{"compound": "BaW2O7", "space_group": "I4/mmm", "system": "(100) surface, from the bulk band edges", "method": "ML-HSE06", "ionisation energy [eV]": 7.8}
{"compound": "Cs2GeAs2", "space_group": "Ibam, no. 72", "system": "(130) surface, from the bulk band edges", "method": "ML-HSE06", "ionisation energy [eV]": 2.4}
{"compound": "YbSi3AsO10", "space_group": "P21", "system": "(10-2) surface, from the bulk band edges", "method": "ML-r²SCAN", "ionisation energy [eV]": 8.0}
{"compound": "scandium molybdenum oxide (Sc6MoO12)", "space_group": "R-3, no. 148", "system": "(11-20) surface, from the bulk band edges", "method": "ML-r²SCAN", "ionisation energy [eV]": 5.2}
{"compound": "magnesium hafnium selenide (Mg2HfSe4)", "space_group": "Pnma, no. 62", "system": "(100) surface, from the bulk band edges", "method": "ML-HSE06", "ionisation energy [eV]": 6.7}
{"compound": "RbHgCl2F", "space_group": "P21/m, no. 11", "system": "(12-1) surface, from the bulk band edges", "method": "ML-HSE06", "ionisation energy [eV]": 7.6}
{"compound": "Ba2Zn3SiO7", "space_group": "I-4m2, no. 119", "system": "(100) surface, from the bulk band edges", "method": "ML-r²SCAN", "ionisation energy [eV]": 5.5}
{"compound": "magnesium titanium oxide (Mg2Ti3O8)", "space_group": "C2/m, no. 12", "system": "(100) surface, from the bulk band edges", "method": "ML-HSE06", "ionisation energy [eV]": 6.8}
{"compound": "barium platinum selenide (Ba3PtSe2)", "space_group": "Immm, no. 71", "system": "(103) surface, from the bulk band edges", "method": "ML-HSE06", "ionisation energy [eV]": 4.6}
{"compound": "barium titanium selenide (Ba2TiSe4)", "space_group": "Pnma, no. 62", "system": "(001) surface, from the bulk band edges", "method": "ML-HSE06", "ionisation energy [eV]": 4.9}
{"compound": "barium aluminum titanium oxide (BaAl2Ti2O8)", "space_group": "R32, no. 155", "system": "(0001) surface, from the bulk band edges", "method": "ML-r2SCAN+U", "ionisation energy [eV]": 5.2}
{"compound": "dibismuth tritelluride", "space_group": "C2/m, no. 12", "system": "(001) surface, from the bulk band edges", "method": "ML-r2SCAN+rVV10", "ionisation energy [eV]": 5.2}
{"compound": "Ba2SrCaS4", "space_group": "P2/m", "system": "(001) surface, from the bulk band edges", "method": "ML-r2SCAN+rVV10", "ionisation energy [eV]": 3.6}
{"compound": "K4Ba5Po4Ge2Se7", "space_group": "C2/m, no. 12", "system": "(110) surface, from the bulk band edges", "method": "ML-r2SCAN+rVV10", "ionisation energy [eV]": 4.2}
{"compound": "pyrochlore erbium stannate", "system": "(110) surface, from the bulk band edges", "method": "ML-HSE06", "remark": "4f levels left out", "ionisation energy [eV]": 6.8}
{"compound": "calcium tin arsenide (CaSnAs2)", "space_group": "I-42d, no. 122", "system": "(110) surface, from the bulk band edges", "method": "ML-r²SCAN", "ionisation energy [eV]": 4.4}
{"compound": "Na2KScF6", "space_group": "I4/m", "system": "(001) surface, from the bulk band edges", "method": "ML-r²SCAN", "ionisation energy [eV]": 7.8}
{"compound": "CsYMnTe3", "space_group": "Cmcm", "system": "(100) surface, from the bulk band edges", "method": "ML-r2SCAN+rVV10", "ionisation energy [eV]": 4.7}
{"compound": "CsRbH16N6", "space_group": "Cmcm", "system": "(010) surface, from the bulk band edges", "method": "ML-r2SCAN+rVV10", "ionisation energy [eV]": 3.9}
{"compound": "AgBSe2", "space_group": "I-42d, no. 122", "system": "(102) surface, from the bulk band edges", "method": "ML-r²SCAN", "ionisation energy [eV]": 5.4}
{"compound": "H6C5SeS3Br5", "space_group": "P1, no. 1", "system": "(001) surface, from the bulk band edges", "method": "ML-HSE06", "ionisation energy [eV]": 6.1}
{"compound": "Mg2Zn2Cd3SiAs2S6", "space_group": "P-4m2, no. 115", "system": "(110) surface, from the bulk band edges", "method": "ML-HSE06", "ionisation energy [eV]": 5.6}
{"compound": "B2Si2O7", "space_group": "P21/c, no. 14", "system": "(10-2) surface, from the bulk band edges", "method": "ML-r²SCAN", "ionisation energy [eV]": 8.9}
{"compound": "chromic fluoride", "space_group": "R-3, no. 148", "system": "(10-17) surface, from the bulk band edges", "method": "ML-HSE06", "ionisation energy [eV]": 10.0}
{"compound": "actinium beryllium oxide (Ac4Be3O9)", "space_group": "Aem2, no. 39", "system": "(010) surface, from the bulk band edges", "method": "ML-HSE06", "ionisation energy [eV]": 5.5}
{"compound": "KRbLa4Tl2S8", "space_group": "R-3, no. 148", "system": "(10-11) surface, from the bulk band edges", "method": "ML-HSE06", "ionisation energy [eV]": 4.8}
{"compound": "KErTe2", "space_group": "R-3m", "system": "(01-15) surface, from the bulk band edges", "method": "ML-r2SCAN+rVV10", "remark": "4f levels left out", "ionisation energy [eV]": 4.6}
{"compound": "Ba5SnN4F2", "space_group": "Amm2", "system": "(100) surface, from the bulk band edges", "method": "ML-r²SCAN", "ionisation energy [eV]": 1.8}
{"compound": "Ca2CoO3F", "space_group": "P4/nmm, no. 129", "system": "(100) surface, from the bulk band edges", "method": "ML-HSE06", "ionisation energy [eV]": 5.1}
{"compound": "Hg2Zn3Te5", "space_group": "C2", "system": "(10-2) surface, from the bulk band edges", "method": "ML-r2SCAN+rVV10", "ionisation energy [eV]": 5.2}
{"compound": "AlGeP3", "space_group": "Pnma, no. 62", "system": "(100) surface, from the bulk band edges", "method": "ML-r²SCAN", "ionisation energy [eV]": 5.3}
{"compound": "In3AlO6", "space_group": "Cmc21", "system": "(010) surface, from the bulk band edges", "method": "ML-r²SCAN", "ionisation energy [eV]": 7.7}